a-Al2O3 with a crystalline Ru3Ta overlayer / ML-r²SCAN (remark: a learned potential made the glass) / unrelaxed W_sep: 2.37 J/m²
a-HfO2 with a crystalline Cd3FeN4 overlayer / ML-r²SCAN (remark: a learned potential made the glass) / unrelaxed W_sep: 1.58 J/m²
a-ZrO2 with a W3Cu overlayer, with 7 interfacial O atoms per nm² / ML-r²SCAN (remark: a learned potential made the glass) / unrelaxed W_sep: 2.77 J/m²
a-ZrO2 with a La3Pb overlayer, with 7 interfacial O atoms per nm² / ML-r²SCAN (remark: a learned potential made the glass) / unrelaxed W_sep: 3.84 J/m²
a-SiO2 with a crystalline TaTi overlayer / ML-r²SCAN (remark: a learned potential made the glass) / unrelaxed W_sep: 3.16 J/m²
a-HfO2 with an IrNb overlayer / ML-r²SCAN (remark: a learned potential made the glass) / unrelaxed W_sep: 3.30 J/m²
a-SiO2 with a crystalline ReZr overlayer / ML-r²SCAN (remark: a learned potential made the glass) / unrelaxed W_sep: 3.08 J/m²
a-Al2O3 with a Bi3Ba overlayer / ML-r²SCAN (remark: a learned potential made the glass) / unrelaxed W_sep: 1.07 J/m²
a-HfO2 with a TiSi3 overlayer / ML-r²SCAN (remark: a learned potential made the glass) / unrelaxed W_sep: 1.84 J/m²
CaNi on amorphous ZrO2 / ML-r²SCAN (remark: a learned potential made the glass) / unrelaxed W_sep: 2.80 J/m²
a-HfO2 with a crystalline CuIr overlayer, with 2 interfacial O atoms per nm² / ML-r²SCAN (remark: a learned potential made the glass) / unrelaxed W_sep: 1.77 J/m²
Ta3Mg on amorphous Al2O3 / ML-r²SCAN (remark: a learned potential made the glass) / unrelaxed W_sep: 2.03 J/m²